{"compound": "In2MoO4(TeO3)2", "space_group": "P21/c", "system": "F on O's site", "method": "ML-r²SCAN+rVV10 with HSE06 band edges", "remark": "further charges may be stable", "(+1/0) level relative to the valence band maximum [eV]": 3.06}
{"compound": "LaVO4", "space_group": "I41/a", "system": "La and V on each other's sites, charge: 0", "method": "ML-r2SCAN meta-GGA", "energy required to interchange two atoms on nearby lattice sites [eV]": 5.52}